Properties predicted by machine learning for real and hypothetical materials

When Y2Ti4Mn5Ni2Ge (P4/mmm) is calculated with ML-r²SCAN, the plasma frequency is 2.37 eV.
When the Sr-Ni compound Sr2Ni (C2/m) is calculated with ML-r²SCAN, the plasma frequency is 2.31 eV.